In place of calculations or measurements, all entries below give a machine-learned model's estimate of what the named method would yield. Some random noise has been added.

Applied to a complex of an interstitial sulfur atom and an interstitial zinc atom (S(i)–Zn(i)) in zinc-blende gallium arsenide (F-43m), ML-estimated HSE06 hybrid DFT gives the pairing energy (energy cost of separating the pair) for neutral defects as about 1.36 eV.
With the ML-estimated HSE06 hybrid DFT functional, the complex binding energy (neutral pair from neutral constituents, positive means attraction) for Au on Ge's site next to S on Ge's site in diamond-cubic Ge (Fd-3m) works out to 2.0 eV.
In the ML-estimated r2SCAN meta-GGA description of a film of Pd(111) on VB(111) with a sheet density of 9.5e14 C atoms per cm² at the interface (remark: not checked against measurements), the work of adhesion (energy per area to part the interface into relaxed surfaces, leaving the impurity where the energy is lower) is 2.3 J/m².
For Ni(001) deposited over a sheet density of 6.2e14 Al atoms per cm² on TiN(001) (remark: this method has passed no lab check, and failed one on pairs that react), ML-estimated r²SCAN+rVV10 gives the relaxed interfacial work of separation as 1.94 J/m².
Turning to a Ti-on-Zn substitution adjacent to a Zn-site vacancy (TiZn–VZn) in ZnSe, the ML-estimated HSE06 hybrid DFT binding energy E_b for neutral pair from neutral constituents (isolated defects minus complex) amounts to 3.2 eV.
System: a defect pair of Mg substituting for Si and a N interstitial defect (Mg_Si–N_i) in O4 Si1 Zr1 (No. 141); functional: ML-estimated HSE06 hybrid DFT; binding energy (positive if they attract) (between neutral defects): 3.4 eV.
For the interfacial dopant segregation energy for an interface between Yb and Ge(110) containing a single Be atom replacing Ge (remark: an idealized interface), the ML-estimated r2SCAN meta-GGA value is -1.5 eV.
In the ML-estimated HSE06 hybrid DFT description of a defect pair of Sb at a substitutional site and interstitial Zr in silicon-I, the binding energy (positive means attraction) for neutral pair from neutral constituents is about 0.6 eV.
